Output of a DFT surrogate for materials that may not exist (not first-principles results):

Crystal; Symmetry; Functional; Shear modulus [GPa]
iron nickel germanide (Fe3NiGe6); P-4c2; ML-r²SCAN; 76